Formula; Space group; Case; Theory; Remark; Result
BiHf5Ge5BO24; Imm2; (100) surface; ML-r2SCAN+rVV10; -; surface energy per unit area 1.31 J m-2
54TiO2-25.5Li2O-10.9La2O3-9.5Nb2O5 glass (mol%); -; -; ML-r2SCAN with HSE06's shift; "a learned potential made the glass; this method failed a lab check"; estimated optical band gap (Tauc) 4.36 eV
Sr2Ru2RhO12; P6/mmm, No. 191; -; ML-DFT-r2SCAN; -; estimated band gap 0.00 eV
NaSrB5O9; P2_1/c, No. 14; -; ML-DFT-HSE06; -; estimated band gap 7.10 eV
ML Bi2Te3/In(001); -; -; ML-r2SCAN+rVV10 with HSE06 band edges; this method failed a lab check; n-SBH -0.75 eV
HfSr on top of amorphous Al2O3; -; -; ML-DFT-r2SCAN; "a learned potential made the glass; this method failed a lab check"; EWF 3.27 eV
CaYZnO2(AsO4); Pnma; (101) surface; ML-DFT-r2SCAN; -; IP 5.88 eV
PtO2(010) with a Ca2Si(011) overlayer; -; -; ML-r2SCAN+rVV10; this method failed a lab check; work of interfacial separation 4.81 J m-2
Pt(001)/Mo2N(001) stack; -; -; ML-r2SCAN+rVV10; this method failed a lab check; work of separation (WoS) 4.17 J m-2
Sc2OsIr(111) slab; Fm-3m, No. 225; -; ML-DFT-r2SCAN; -; surface energy per unit area 2.41 J m-2
TlGeSe3; Pbca, No. 61; -; ML-r2SCAN+rVV10; -; B_0 22.2 GPa
W2N(001) slab; I4_1/amd, No. 141; -; ML-RPBE; -; DFT (RPBE) adsorption energy for H* -0.28 eV
In0.1875Ga0.8125As0.75Sb0.25–AlxGa1−xP (x = 0.8125) heterointerface (substrate: GaAs(001)); -; -; ML-HSE06 with spin–orbit coupling; this method failed a lab check; electron barrier from In0.1875Ga0.8125As0.75Sb0.25 into Al0.8125Ga0.1875P -0.13 eV
SrWON2; Pmc2_1, No. 26; -; ML-DFT-HSE06; -; estimated band gap 1.77 eV
Ba4BeSi2N6; Fddd, No. 70; V_Ba center, in the growth that favours it most; ML-r2SCAN with HSE06 band edges; further charges may be stable; E_form (E_F at midgap) 2.60 eV
CaMnSe2; R-3m, No. 166; -; ML-DFT-r2SCAN; -; estimated band gap 2.01 eV
amorphous Zn40In35Sn25 oxide; -; -; ML-r2SCAN+rVV10; a learned potential made the glass; elastic modulus 109 GPa
Ag(111) on LaPO4(010) (monazite structure); -; -; ML-r2SCAN+rVV10; this method failed a lab check; work of separation (WoS) 0.49 J m-2
YCuSe2; C2/m, No. 12; Mg_Cu center; ML-DFT-HSE06; further charges may be stable; (0/+) donor level above the valence band 1.93 eV
Ac2Ni3; Cmce, No. 64; -; ML-DFT-r2SCAN; -; estimated band gap 0.00 eV
Mg11Cu2Sb8; P-1, No. 2; -; ML-G0W0 with spin-orbit coupling; -; estimated band gap 0.75 eV
Rh2Si on H-terminated diamond(001); -; -; ML-DFT-r2SCAN; -; γ_int 1.93 J m-2
P0.65Al0.35O0.881N0.846 glass; -; -; ML-r2SCAN+rVV10; a learned potential made the glass; elastic modulus 145 GPa
Ba3SrMgAs6; P2, No. 3; at 300 K; ML-r2SCAN+rVV10; -; isotopically pure κ_ph 1.68 W/mK
66HfO2-27SiO2-7SrO glass (mol%); -; -; ML-r2SCAN+rVV10; a learned potential made the glass; elastic modulus 112 GPa
43B2O3-23.7K2O-24.6SiO2-8.8Al2O3 glass (mol%); -; -; ML-r2SCAN+rVV10; a learned potential made the glass; mass per unit volume 2.13 g/cm³
Ru8RhSi; Amm2; (131) surface; ML-DFT-r2SCAN; -; surface energy per unit area 2.52 J m-2
Sr40Zn6In5Sn4; Pmc2_1, No. 26; -; ML-DFT-r2SCAN; -; B_0 19.8 GPa
RbCeHfS4; P2_1/m, No. 11; -; ML-r2SCAN+rVV10; -; CBM effective mass 2.61 m₀
ordered ZnSe0.5S0.5; P3m1, No. 156; Ni_Zn center; ML-r2SCAN with HSE06 band edges; further charges may be stable; acceptor ionization energy (-/0) 1.94 eV
ScTl on top of amorphous Al2O3, with 2 interfacial O atoms per nm²; -; -; ML-DFT-r2SCAN; a learned potential made the glass; unrelaxed interfacial separation energy per unit area 2.70 J m-2
PdSO3; P21/m; -; ML-r2SCAN+rVV10; -; CBM effective mass 2.23 m₀